Estimates for ideal, clean interfaces

Task: estimate the surrogate r²SCAN+rVV10 result for Fddd Ag2SO4(011) on Fd-3m Ge(100).
Answer: work of separation 1.1 J/m²

Task: estimate the surrogate r²SCAN+rVV10 result for Ba(110) on SrMoO3(110) (cubic perovskite structure) (remark: this method has passed no lab check, and failed one on pairs that react).
Answer: work of separation 1.45 J/m²